Estimates, from a fitted model

Columns: ML-estimated band gap [eV]; ML-estimated Debye temperature [K]; ML-estimated heat of formation [eV per atom]
Na2ZnGe2O6 = 4.35 377 -2.0
Rb2Cu3GeF12 = 3.81 284 -2.4
CeLaSe3 = 1.10 230 -2.2
Bi4Ir2O11 = 0.59 294 -1.1
CuHg2GaS4 = 1.10 222 -0.46
Cs2TeI5.64Br0.36 = 1.50 106 -0.9
Ag2HgH4S2O2 (Cccm, orthorhombic) = 2.66 176 -0.47
Co3CuSb2O9 = 2.20 471 -1.4